Estimated by a model fitted to DFT

At the ML-predicted HSE06 level, B in place of one Al atom next to Zr on the Al site in α-Al2O3 shows a pair binding energy at total charge -2 of 1.95 eV.